Rough figures, taken from calculations and perturbed at random

Task: estimate the approximate HSE06 result for a single O vacancy immediately neighbouring C substituting for O in alpha-Al2O3.
Answer: thermodynamic charge transition level (0/-1) from the valence band 5.06 eV